Machine-learning estimates, not calculations

Formula; Theory; Remark; Work of separation [J/m²]
Ta2C (0001) on a GdScO3 (100) substrate; surrogate r2SCAN+rVV10; this method failed a lab check: work of separation; 2.47
Na (110) on top of O-terminated PtCoO2 (0001); surrogate r2SCAN+rVV10; this method has passed no lab check, and failed one on pairs that react; 3.35
Pm-3m Rb3AuO(110) on F-43m AlAs(100); surrogate r2SCAN+rVV10; -; 0.69
KMgH3 (110) on an AlGaAs2 (112) [zincblende (110)] substrate; surrogate r2SCAN+rVV10; -; 1.17
Al3Sc(111) on TiO2-ended SrTiO3(001) (cubic perovskite structure); surrogate r2SCAN+rVV10; this method failed a lab check: a work of adhesion's change between two substrates; 1.49
SrHg (111) on a BP (111)B substrate; surrogate r2SCAN+rVV10; this method failed a lab check: work of separation; 2.29
P63/mmc Hf2S(10-12) on Pmmn Cu3Ge(001); surrogate r2SCAN+rVV10; -; 3.12
PdCoO2 (01-12) on a Cu (111) substrate; surrogate r2SCAN+rVV10; -; 2.17
LiGa (110) on a CoPt (100) substrate; surrogate r2SCAN+rVV10; -; 3.34
NiMnSb (111) on a Pd3P2S8 (0001) substrate; surrogate r2SCAN+rVV10; this method failed a lab check: work of separation; 1.88
TiO2 (101) (I41/amd) on a Ca2Ta2O7 (110) substrate; surrogate r2SCAN+rVV10; -; 1.14
Pm-3m Ni3Ge(110) on Fm-3m ThN(100); surrogate r2SCAN+rVV10; -; 3.53